# Properties predicted by machine learning (not first-principles results)

| compound | space group | functional | remark | result |
|---|---|---|---|---|
| crystalline Mo3WN4 deposited on HfSiO4, with 2 interfacial O atoms per nm² | - | ML-DFT-r2SCAN | a learned potential made the glass | unrelaxed work of separation 1.95 J/m² |
| (130)-oriented Ni6SiC4 surface | Cmcm | ML-RPBE | - | adsorption energy of H by RPBE -0.52 eV |